Surrogate-model predictions

When C replacing an Al atom paired with a Co interstitial in wurtzite AlN in P63mc is calculated with ML-estimated HSE06, the binding energy of the pair in charge state +2 is 0.74 eV.

When the Cu_i-Li_i pair in silicon is calculated with surrogate HSE06, the binding energy (positive if they attract) (Cu_i(0) + Li_i(+1) → Cu_i–Li_i(+1)) is 0.2 eV.